| Formula | Symmetry | Case | Method | Remark | Result |
|---|---|---|---|---|---|
| Zn2SiO4 | P4322 | interstitial Zn | an ML model of the study of a defect (r2SCAN, against HSE06's band edges, with one trapped carrier's self-interaction removed) | further charges may be stable | defect's formation energy in mid-gap, under the growth that favours it 1.80 eV |
| melt-quenched amorphous SiO2–ZrO2–B2O3 (81.2 mol% SiO2, 14.6 mol% ZrO2, 4.2 mol% B2O3) | - | - | ML-DFT (r2SCAN) | a learned potential made the glass | static dielectric constant 4.84 |
| S12H12Br2N2Zn | P-1 | - | ML-r2SCAN+rVV10 | - | bulk modulus 12.6 GPa |
| Fm-3m NaCl(110) on Cmc21 BaZnF4(010) | - | - | ML-r2SCAN+rVV10 with HSE06 band edges | - | valence offset (film less substrate) 1.70 eV |
| Rb2Li3F5 | Ibam | - | ML-DFT (r2SCAN) | - | shear modulus 18.6 GPa |
| La3Pd12SnS16 | Fm-3 | - | ML-DFT (r2SCAN) | - | predicted band gap 0.00 eV |
| Zn2InAs5 | Cm | (20-1) face | ML-r2SCAN+rVV10 | - | surface energy 0.64 J/m² |
| Sc in Ti at 750 K | - | - | ML-DFT (r2SCAN) | - | free energy of segregation to grain boundaries -0.11 eV |